| Crystal | Symmetry | Case | Functional | Ionization potential (IP) [eV] |
|---|---|---|---|---|
| (010)-oriented monoclinic ordered In0.25Al0.75N surface | Cm, monoclinic | - | ML-DFT-r2SCAN | 5.5 |
| (10-11)-oriented rhombohedral MoBi14O24 surface | R3m, rhombohedral | - | ML-DFT-r2SCAN | 5.4 |
| (001)-oriented orthorhombic ordered K0.25Rb0.75ScF4 surface | Pmmn, orthorhombic | - | ML-r²SCAN+rVV10 | 7.5 |
| InAlSb2 | Pna21 | (120) surface | ML-DFT-r2SCAN | 4.9 |
| cubic lithium sulfide (Li2S) | Fm-3m, cubic | (111) surface plane | ML-r²SCAN+rVV10 | 4.8 |
| (100)-oriented full-Heusler BiAuSr2 surface | - | - | ML-DFT-r2SCAN | 3.4 |
| (01-12)-oriented rhombohedral Sc4Ag3LiS8 surface | R-3m, rhombohedral | - | ML-DFT-r2SCAN | 5.6 |
| (210)-oriented cubic SnMg7Te8 surface | F-43m, cubic | - | ML-DFT-r2SCAN | 5.0 |